# Surrogate-model predictions for real and hypothetical materials (not simulated directly)

ML-r²SCAN+rVV10 with HSE06 band edges run on film of Fm-3m Al(111) on Cmcm Ca3VN3(010) (remark: this method failed a lab check) finished: n-type barrier height = 0.61 eV
ML-PBE0 run on Sc2GeO5 (P-1) finished: static relative permittivity = 12.4
ML-r²SCAN with HSE06 band edges run on NiAs2/AlGaAs2(001) interface (remark: this method failed a lab check) finished: n-type barrier height = 1.11 eV
ML-r2SCAN meta-GGA run on LaSc2In2Co3Pd3 (P4/mbm, no. 127) finished: plasma frequency = 2.44 eV
ML-r2SCAN meta-GGA run on Zr6Co5Ni2Ge2B2 (Pm) finished: estimated E_gap = 0.00 eV
ML-r2SCAN meta-GGA run on La3ScY2O9 (P-3c1, no. 165) finished: estimated E_gap = 4.67 eV
ML-r2SCAN meta-GGA run on (211)-oriented ErPd2Si surface (Pnma, no. 62) finished: E_vac − EF = 4.11 eV
ML-r²SCAN+U and HSE06 run on Ac6ZnCu3O13 (P1, no. 1) finished: high-frequency dielectric constant = 4.45
ML-r2SCAN meta-GGA run on SrCaPdAu (Amm2, no. 38) finished: formation enthalpy = -0.74 eV per atom
ML-r²SCAN with HSE06 band edges run on BaRh2Ge4S6 (Pbca), interstitial Li, in the growth that favours it most (remark: further charges may be stable) finished: defect formation energy at mid-gap = 0.80 eV
ML-r²SCAN+rVV10 run on amorphous B80P20 oxide (remark: a learned potential made the glass) finished: tensile modulus = 39.2 GPa
ML-r²SCAN+rVV10 run on amorphous Hf0.44Si0.36Mg0.2O1.8 (remark: a learned potential made the glass) finished: energy of formation = -3.32 eV per atom